Rough figures, taken from calculations and perturbed at random

Compound	System	Theory	Remark	Result
ferroelectric orthorhombic HfO2	one Sc atom in place of a host Hf atom next to Ta at a site normally held by Hf	approximate HSE06	some electrons of Sc_Hf–Ta_Hf(-4) may be the host's own	thermodynamic charge transition level (-2/-4) from the valence band 5.57 eV
wurtzite GaN	Be on Ga's site next to interstitial F	approximate HSE06	Be_Ga–F_i can rearrange into a lower defect; F_i can rearrange into a lower defect	energy lowering upon pairing, Be_Ga(-1) + F_i(0) → Be_Ga–F_i(-1) 0.91 eV